Machine-learning estimates, not calculations

Formula & Method & Remark & Ideal work of separation [J m⁻²] \\
\hline
Ni$_{3}$Se$_{2}$ (10$\bar{1}$1) (R32)/AgCl (100) (Fm$\bar{3}$m) interface & ML-predicted r2SCAN+rVV10 & this method failed a lab check: work of separation & 0.69 \\
Rh (111)/Sr-ended SrVO$_{3}$ (001) (cubic perovskite type) interface & ML-predicted r2SCAN+rVV10 & this method has passed no lab check, and failed one on pairs that react & 1.31 \\
Ru$_{7}$B$_{3}$ (11$\bar{2}$0) (P6$_{3}$mc)/ZnF$_{2}$ (100) (P4$_{2}$/mnm) interface & ML-predicted r2SCAN+rVV10 & this method failed a lab check: work of separation & 1.12 \\
ZrGe (001) (Pnma)/La$_{2}$O$_{3}$ (0001) (P$\bar{3}$m1) interface & ML-predicted r2SCAN+rVV10 & this method failed a lab check: work of separation & 1.66 \\
NbGa$_{3}$ (101) (I4/mmm)/Co (0001) (P6$_{3}$/mmc) interface & ML-predicted r2SCAN+rVV10 & - & 3.37 \\
Li$_{3}$TaO$_{4}$ (001) (C2/c)/BaCu$_{2}$O$_{2}$ (001) (I4$_{1}$/amd) interface & ML-predicted r2SCAN+rVV10 & - & 1.2 \\
TaB (010) (Cmcm)/LaRh (010) (Cmcm) interface & ML-predicted r2SCAN+rVV10 & - & 3.13 \\
SrRuO$_{3}$ (100) (Pnma)/MgF$_{2}$ (101) (P4$_{2}$/mnm) interface & ML-predicted r2SCAN+rVV10 & this method failed a lab check: work of separation & 0.73 \\